Estimates for ideal, clean interfaces

R-3m Ba2PCl(10-14) on Pmn21 Te2SO7(010) by surrogate r2SCAN+rVV10 → work of separation 0.56 J/m²
Yb(100) [Fm-3m] on an YH2(111) [Fm-3m] substrate by surrogate r2SCAN+rVV10 → work of separation 1.32 J/m²